Machine-learning estimates, not calculations

ZrTe(101̄0) on top of GaSb(110) by estimated r²SCAN+rVV10 (remark: this method failed a lab check: work of separation) => work of separation 0.25 J/m²
Mo₂B(001) on top of TaRu(110) by estimated r²SCAN+rVV10 => work of separation 5.44 J/m²
ZrSiS(001) on top of AgSbF₆(100) by estimated r²SCAN+rVV10 (remark: this method failed a lab check: work of separation) => work of separation 0.55 J/m²
Cmcm CaAg(010) on Immm Na2PtO2(010) by estimated r²SCAN+rVV10 (remark: this method failed a lab check: work of separation) => work of separation 1.13 J/m²
Fm-3m Cu(100) on Im-3m Mo(110) by estimated r²SCAN+rVV10 => work of separation 4.34 J/m²
Pm-3m CsCl(110) on P63mc InN(11-20) by estimated r²SCAN+rVV10 => work of separation 0.42 J/m²
Pb₂ZrTiO₆(110) [perovskite (100)] on top of NaCl(110) by estimated r²SCAN+rVV10 => work of separation 0.8 J/m²
Tl(101̄0) on top of NiB(010) by estimated r²SCAN+rVV10 => work of separation 1.64 J/m²
P-3m1 ZrTe2(0001) on I41md TaP(101) by estimated r²SCAN+rVV10 => work of separation 0.59 J/m²
TmIn₃(100) on top of NbAs(101) by estimated r²SCAN+rVV10 => work of separation 2.33 J/m²
TaB(010) on top of ScAs(100) by estimated r²SCAN+rVV10 => work of separation 2.88 J/m²
CoGe(110) on top of tetragonal MoO₂(001) by estimated r²SCAN+rVV10 => work of separation 1.77 J/m²
NiSb(0001) on top of Ti₃InN(111) by estimated r²SCAN+rVV10 => work of separation 3.71 J/m²
Pb(111)/TiSi(210) by estimated r²SCAN+rVV10 (remark: this method has passed no lab check, and failed one on pairs that react) => work of separation 1.17 J/m²
K(110) on ZrC(001) (rock salt structure) by estimated r²SCAN+rVV10 (remark: this method has passed no lab check, and failed one on pairs that react) => work of separation 0.59 J/m²
MoN(101̄1) on top of HfGeTe₄(010) by estimated r²SCAN+rVV10 (remark: this method failed a lab check: work of separation) => work of separation 1.06 J/m²
Ta(110)/Pd₂Si(112̄1) by estimated r²SCAN+rVV10 (remark: this method has passed no lab check, and failed one on pairs that react) => work of separation 4.04 J/m²
Ir(100) on top of BaPd(010) by estimated r²SCAN+rVV10 => work of separation 2.56 J/m²
TiB₂(0001) on top of NdHg(111) by estimated r²SCAN+rVV10 => work of separation 3.74 J/m²
Cd(0001)/rutile-type SiO₂(110) by estimated r²SCAN+rVV10 (remark: this method failed a lab check: a work of adhesion's change between two substrates) => work of separation 0.55 J/m²
Ti₂N(110) on top of Ta₂AlC(0001) by estimated r²SCAN+rVV10 => work of separation 4.2 J/m²
Hf₂Ge(211) on top of Ge₄As₂Te₇(0001) by estimated r²SCAN+rVV10 (remark: this method failed a lab check: work of separation) => work of separation 1.5 J/m²
bcc W(110) on top of VTc(100) by estimated r²SCAN+rVV10 => work of separation 5.66 J/m²
SrSb₂O₆(112̄0) on top of PbO(100) by estimated r²SCAN+rVV10 => work of separation 0.47 J/m²